Crystal; Functional; n-type Schottky barrier height [eV]
film of Pt(111) on Ta3N5(110); ML-r2SCAN+rVV10 with HSE06 band edges; 0.85
film of Sc(0001) on MgTiO3(10−14); ML-r2SCAN+rVV10 with HSE06 band edges; 0.67
Ni(111) on CaF2(111) (fluorite structure); ML-r2SCAN+rVV10 with HSE06 band edges; 3.82
Ag(001) on TeO2(100) (paratellurite structure); ML-r2SCAN+rVV10 with HSE06 band edges; 1.46
film of Ir(111) on Sr-terminated SrSnO3(010); ML-r2SCAN+rVV10 with HSE06 band edges; 0.92
Cd(0001) on LiF(110) (rock salt structure); ML-r2SCAN+rVV10 with HSE06 band edges; 5.78
Sb(0001) on Y2SiO5(001) (X2 oxyorthosilicate structure); ML-r2SCAN+rVV10 with HSE06 band edges; 3.79
film of K(110) on Y2SiO5(−111); ML-r2SCAN+rVV10 with HSE06 band edges; 1.70
film of Sn(100) on MgCO3(10−14); ML-r2SCAN+rVV10 with HSE06 band edges; 2.70
film of Hf(0001) on CaCO3(10−14); ML-r2SCAN+rVV10 with HSE06 band edges; 2.46
film of Sb(0001) on Li3PO4(110); ML-r2SCAN+rVV10 with HSE06 band edges; 5.33
Ta(110) on Bi2O3(010) (bismite structure); ML-r2SCAN+rVV10 with HSE06 band edges; 1.06
film of Pb(111) on LiCl(001); ML-r2SCAN+rVV10 with HSE06 band edges; 3.66
film of CoAl(110) on LaScO3(100); ML-r2SCAN+rVV10 with HSE06 band edges; 2.26
Co(0001) on MgSiN2(010) (β-NaFeO2 structure); ML-r2SCAN+rVV10 with HSE06 band edges; 2.88
Pt3Sn(111) on BeAl2O4(101) (olivine structure); ML-r2SCAN+rVV10 with HSE06 band edges; 5.13
film of Bi(0001) on AlF3(11−20); ML-r2SCAN+rVV10 with HSE06 band edges; 1.52
film of Ag(111) on Y2Si2O7(110); ML-r2SCAN+rVV10 with HSE06 band edges; 2.71
film of V(110) on ZnO(10−10); ML-r2SCAN+rVV10 with HSE06 band edges; -0.29
film of TiN(001) on HfGeO4(112); ML-r2SCAN+rVV10 with HSE06 band edges; 2.24
film of Ru(0001) on BaSO4(001); ML-r2SCAN+rVV10 with HSE06 band edges; 3.98
film of Mg(0001) on MgCO3(10−14); ML-r2SCAN+rVV10 with HSE06 band edges; 1.79
Au(111) on MoO3(100) (molybdite structure); ML-r2SCAN+rVV10 with HSE06 band edges; 0.41
film of Ru(0001) on SrO-terminated SrTiO3(001); ML-r2SCAN+rVV10 with HSE06 band edges; 1.31
Cd(0001) on BeAl2O4(101) (olivine structure); ML-r2SCAN+rVV10 with HSE06 band edges; 4.30
film of Pt(001) on Al2SiO5(101); ML-r2SCAN+rVV10 with HSE06 band edges; 3.63
Rh(111) on YAlO3(010) (orthorhombic perovskite structure); ML-r2SCAN+rVV10 with HSE06 band edges; 4.35
film of Au(111) on LaInO3(010); ML-r2SCAN+rVV10 with HSE06 band edges; 2.62
film of Y(0001) on Ti-terminated CaTiO3(010); ML-r2SCAN+rVV10 with HSE06 band edges; 0.10
film of Au(111) on Li3PO4(010); ML-r2SCAN+rVV10 with HSE06 band edges; 5.16
film of Pt3Sn(111) on CuAlO2(01−12); ML-r2SCAN+rVV10 with HSE06 band edges; 2.01
film of Pb(001) on SrF2(111); ML-r2SCAN+rVV10 with HSE06 band edges; 3.50